{"compound": "crystalline Pt3ZrN4 on amorphous HfO2 with 7 O/nm² between them", "method": "ML-DFT (r2SCAN)", "remark": "a learned potential made the glass; this method failed a lab check", "effective work function [eV]": 5.26}
{"compound": "largely disordered BeTa in contact with a-HfSiO4", "method": "ML-DFT (r2SCAN)", "remark": "a learned potential made the glass", "unrelaxed work of separation [J/m²]": 2.87}
{"compound": "Hf–Y–Te–O glass (14.5 at.% Hf, 12 at.% Y, 8.8 at.% Te and 64.7 at.% O)", "method": "ML-r2SCAN+rVV10", "remark": "a learned potential made the glass", "Young's modulus [GPa]": 97}
{"compound": "orthorhombic Ti2Pd8P (titanium palladium phosphide)", "space_group": "Immm", "method": "ML-DFT (r2SCAN)", "formation energy [eV per atom]": -0.61}
{"compound": "tetragonal LiWO2 (lithium tungsten oxide)", "space_group": "P-42m", "method": "ML-HSE06, on the structure from r2SCAN+U", "electronic permittivity": 5.89}
{"compound": "ZrPd6Pt", "space_group": "P4/mmm", "system": "(111) surface", "method": "ML-DFT (r2SCAN)", "work function [eV]": 4.58}
{"compound": "monoclinic MgFe2Si21O48", "space_group": "C2", "method": "ML-r2SCAN+rVV10", "formation energy [eV per atom]": -2.83}
{"compound": "Al0.125Ga0.875As0.9375P0.0625/AlAsP (50% P) heterostructure, pseudomorphic on GaAs(001)", "method": "ML-HSE06 + SOC", "remark": "this method failed a lab check", "electron barrier from the first layer into the second [eV]": -0.25}
{"compound": "film of BaTiSi3O9(0001) on MnSb(10-10)", "method": "ML-r2SCAN+rVV10", "remark": "this method failed a lab check", "work of separation [J/m²]": 1.17}
{"compound": "SiAsSbS glass (atomic ratio Si:As:Sb:S = 4:19:7:70)", "method": "an ML model of a learned potential", "density [g/cm³]": 2.79}
{"compound": "hexagonal Fe9ON8", "space_group": "P-6m2", "method": "ML-DFT (r2SCAN)", "formation energy [eV per atom]": -0.15}
{"compound": "monoclinic Ca2DyTaO6 (calcium dysprosium tantalum oxide)", "space_group": "P2_1/c", "system": "neutral Dy vacancy (V_Dy), Dy-rich conditions", "method": "ML-DFT (r2SCAN)", "formation energy [eV]": 13.62}